{"compound": "cubic ScIrZnGa", "space_group": "F-43m, No. 216", "method": "ML-r2SCAN", "universal anisotropy index": 7}
{"compound": "orthorhombic RhFeO3", "space_group": "Pnma, No. 62", "method": "ML-r2SCAN+U", "universal anisotropy index": 0.25}
{"compound": "tetragonal SrMnRuSi2", "space_group": "I-4m2, No. 119", "method": "ML-r2SCAN", "universal anisotropy index": 0.6}
{"compound": "monoclinic Sn3Ga4Al2", "space_group": "C2/m, No. 12", "method": "ML-r2SCAN", "universal anisotropy index": 1.9}
{"compound": "tetragonal TaCrC", "space_group": "P4/mmm, No. 123", "method": "ML-r2SCAN", "universal anisotropy index": 0.3}
{"compound": "tetragonal Sc7Ti8In7Ni28PdRh3", "space_group": "I4/mmm, No. 139", "method": "ML-r2SCAN", "universal anisotropy index": 0.3}
{"compound": "Ca3Pd7Sb4", "space_group": "C2/m", "method": "ML-r2SCAN", "universal anisotropy index": 0.4}
{"compound": "tetragonal MgGa4Al4", "space_group": "I4/mmm, No. 139", "method": "ML-r2SCAN", "universal anisotropy index": 0.4}
{"compound": "ScCo3(PO4)4", "space_group": "Fdd2", "method": "ML-r2SCAN+U", "universal anisotropy index": 0.5}
{"compound": "trigonal Hf2N2O", "space_group": "P-3m1, No. 164", "method": "ML-r2SCAN", "universal anisotropy index": 2.1}
{"compound": "orthorhombic Fe2K3", "space_group": "Cmcm, No. 63", "method": "ML-r2SCAN", "universal anisotropy index": 1.4}
{"compound": "tetragonal Au6RhGa", "space_group": "P4/mmm, No. 123", "method": "ML-r2SCAN", "universal anisotropy index": 1.9}
{"compound": "CaGaH5", "space_group": "Pnma", "method": "ML-r2SCAN", "universal anisotropy index": 0.7}
{"compound": "tetragonal VPd9Ga2", "space_group": "P4/mmm, No. 123", "method": "ML-r2SCAN", "universal anisotropy index": 1.2}
{"compound": "trigonal Zn2Mn2Ta2O9", "space_group": "P-3c1, No. 165", "method": "ML-r2SCAN+U", "universal anisotropy index": 1.3}
{"compound": "Ni5Ru", "space_group": "Amm2", "method": "ML-r2SCAN", "universal anisotropy index": 0.4}
{"compound": "V12Cr10IrRh", "space_group": "R3m", "method": "ML-r2SCAN", "universal anisotropy index": 0.4}
{"compound": "hexagonal Sr8Cu", "space_group": "P-62m, No. 189", "method": "ML-r2SCAN", "universal anisotropy index": 1.0}
{"compound": "rhombohedral Ca2MgNbV9In", "space_group": "R-3m, No. 166", "method": "ML-r2SCAN", "universal anisotropy index": 0.6}
{"compound": "tetragonal Ta3Ir3Pt3Se2S", "space_group": "P4/mmm, No. 123", "method": "ML-r2SCAN", "universal anisotropy index": 4}
{"compound": "monoclinic AuCoO4", "space_group": "P2_1/c, No. 14", "method": "ML-r2SCAN", "universal anisotropy index": 1.1}
{"compound": "monoclinic Mg2NiP2", "space_group": "C2/m, No. 12", "method": "ML-r2SCAN", "universal anisotropy index": 0.8}
{"compound": "tetragonal Pb2SnN2", "space_group": "P4_2/mbc, No. 135", "method": "ML-r2SCAN", "universal anisotropy index": 4}
{"compound": "rhombohedral Ca3MnTa3Bi8", "space_group": "R-3m, No. 166", "method": "ML-r2SCAN", "universal anisotropy index": 1.4}